O<sub>6</sub>SeY<sub>2</sub> in I4<sub>1</sub>/acd
functional: ML-r2SCAN meta-GGA
binding energy E<sub>pol</sub> of a hole polaron: 323 meV